Rough figures, taken from calculations and perturbed at random

Formula	Case	Functional	Remark	Complex binding energy, S_P(+1) + v_In(-1) → S_P–v_In(0) [eV]
ZB InP	single S atom replacing P and a single In vacancy on neighbouring sites	approximate HSE06	S_P–v_In can rearrange into a lower defect; v_In can rearrange into a lower defect	0.93